Estimates, from a fitted model

For each compound: ML-estimated nanoindentation hardness [gigapascals]; ML-estimated thermal conductivity [W m⁻¹ K⁻¹]; ML-estimated formation enthalpy [eV atom⁻¹]
Ca2Rh13: 2.29 61 -0.13
Dy5Mg5Co4Si6Au12 (P4/mmm): 4.93 15.9 -0.57
TiMnC2: 19.9 22.4 -0.48
YWS4: 3.25 3.31 -1.3
NO12 (Fm-3m): 0.96 1.64 0.15
Pd0.52Rh0.48: 0.80 105 0.03
ErNbN: 8.9 17.2 -1.3
HfCo3P2: 10.6 4.17 -0.8
LuTa2Si2: 10.9 22.0 -0.68
Si3Ir5: 13.2 16.2 -0.56
Tl0.9Fe2.1N1.08: 4.12 7.3 0.00
EuTi3InSn3S12: 2.03 0.70 -1.2
Pt3C (Pnma): 4.40 13.7 0.12
ZrPt2: 4.77 14.3 -1.0
BaZr2As2: 5.1 5.7 -1.2
ScSiIr3: 10.6 7.8 -0.9